Neural-network predictions for real and hypothetical materials (not simulated directly)

[ML-DFT-HSE06] Bi2OF4 in R-3m: predicted VBM–CBM gap = 5.08 eV
[ML-DFT-HSE06] BaGeV2O8 in C2/c, #15: predicted VBM–CBM gap = 4.74 eV
[ML-DFT-HSE06] Mo7Fe8Si8 in F-43m, #216: predicted VBM–CBM gap = 0.00 eV
[ML-DFT-HSE06] Be2Ge8C9 in P3m1, #156: predicted VBM–CBM gap = 2.00 eV
[ML-DFT-HSE06] Ta7GaTe4 in C2/m: predicted VBM–CBM gap = 0.00 eV
[ML-DFT-HSE06] ordered Pa4Al0.75In0.25Se3 in P4/mmm, #123: predicted VBM–CBM gap = 0.00 eV
[ML-DFT-HSE06] Lu6TaFeN8 in Pmn21, #31: predicted VBM–CBM gap = 0.30 eV
[ML-DFT-HSE06] ordered Ga0.875In0.125Sb0.5As0.5 in P2, #3: predicted VBM–CBM gap = 0.77 eV